Estimates from a network trained on simulations for materials that may not exist.

monoclinic Al<sub>13</sub>La<sub>4</sub> (#12) by ML-r²SCAN, quasi-harmonic to first order → direction-averaged linear expansion coefficient α<sub>L</sub>(300 K) computed with the r2SCAN functional 12.8 10⁻⁶/K
tetragonal Sm<sub>2</sub>O<sub>3</sub> (samarium sesquioxide) (#96) by ML-r2SCAN → orientation-averaged linear expansion coefficient α(300 K) 7.2 10⁻⁶/K
ZnAl2SiN4 (I-42m) by ML-r²SCAN+rVV10, quasi-harmonic to first order → direction-averaged linear expansion coefficient α<sub>L</sub>(300 K) computed with the r2SCAN functional 3.4 10⁻⁶/K
SrWO4 (I41/a) by ML-r²SCAN, quasi-harmonic to first order → direction-averaged linear expansion coefficient α<sub>L</sub>(300 K) computed with the r2SCAN functional 11.8 10⁻⁶/K
cubic Pd<sub>20</sub>Pm<sub>3</sub>As<sub>6</sub> (#225) by ML-r²SCAN, quasi-harmonic to first order → direction-averaged linear expansion coefficient α<sub>L</sub>(300 K) computed with the r2SCAN functional 14.8 10⁻⁶/K
cubic Ca<sub>4</sub>Te<sub>3</sub>Se (#215) by ML-r²SCAN+rVV10 → orientation-averaged linear expansion coefficient α(300 K) 5.6 10⁻⁶/K
orthorhombic Ga<sub>3</sub>CuO<sub>6</sub> (#33) by ML-r²SCAN, quasi-harmonic to first order → direction-averaged linear expansion coefficient α<sub>L</sub>(300 K) computed with the r2SCAN functional 7.6 10⁻⁶/K
monoclinic Hg<sub>3</sub>Cd<sub>2</sub>ZnTe<sub>6</sub> (#4) by ML-r²SCAN+rVV10 → orientation-averaged linear expansion coefficient α(300 K) 5.5 10⁻⁶/K
hexagonal CuRh<sub>5</sub>Sb<sub>3</sub> (#193) by ML-r2SCAN → orientation-averaged linear expansion coefficient α(300 K) 11.9 10⁻⁶/K
KSr7Ti5V3N16 (P4mm) by ML-r²SCAN, quasi-harmonic to first order → direction-averaged linear expansion coefficient α<sub>L</sub>(300 K) computed with the r2SCAN functional 8.5 10⁻⁶/K
Al4CuNi9 (P63) by ML-r²SCAN, quasi-harmonic to first order → direction-averaged linear expansion coefficient α<sub>L</sub>(300 K) computed with the r2SCAN functional 11.3 10⁻⁶/K
rhombohedral Cu<sub>3</sub>RuLu<sub>2</sub>Sb<sub>4</sub> (#166) by ML-r²SCAN, quasi-harmonic to first order → direction-averaged linear expansion coefficient α<sub>L</sub>(300 K) computed with the r2SCAN functional 14.9 10⁻⁶/K
hexagonal MoTi<sub>2</sub>Y<sub>2</sub>N<sub>4</sub> (#194) by ML-r2SCAN → orientation-averaged linear expansion coefficient α(300 K) 6.9 10⁻⁶/K
Mn5PGa2 (I4/mcm) by ML-r2SCAN → orientation-averaged linear expansion coefficient α(300 K) 17.0 10⁻⁶/K
hexagonal AlZr<sub>3</sub>C<sub>2</sub> (#194) by ML-r2SCAN → orientation-averaged linear expansion coefficient α(300 K) 6.6 10⁻⁶/K
tetragonal Ru<sub>6</sub>As (#123) by ML-r²SCAN, quasi-harmonic to first order → direction-averaged linear expansion coefficient α<sub>L</sub>(300 K) computed with the r2SCAN functional 8.3 10⁻⁶/K